Estimates for ideal, clean interfaces

YB12(110) (Fm-3m)/Ti2AlC(0001) (P6_3/mmc); surrogate r²SCAN+rVV10; work of separation: 5.47 J/m²
Yb(100) (Fm-3m)/Co(10-10) (P6_3/mmc); surrogate r²SCAN+rVV10; work of separation: 2.8 J/m²
WSi2(001) (I4/mmm)/Lu(10-10) (P6_3/mmc); surrogate r²SCAN+rVV10; work of separation: 3.57 J/m²
NiAl(110)/CuAl2-type Ni2B(101); surrogate r²SCAN+rVV10 (remark: this method has passed no lab check, and failed one on pairs that react); work of separation: 3.98 J/m²
ZnSnP2(100) (I-42d)/GaAs(100) (F-43m); surrogate r²SCAN+rVV10; work of separation: 1.71 J/m²
TaN(11-20) (P-6m2)/Zr(0001) (P6_3/mmc); surrogate r²SCAN+rVV10; work of separation: 4.41 J/m²
P-6m2 WC(10-10) on C2/m TiO(201); surrogate r²SCAN+rVV10; work of separation: 4.22 J/m²
Pm-3m BaMoO3(110) on R-3c Zr3O(0001); surrogate r²SCAN+rVV10; work of separation: 3.24 J/m²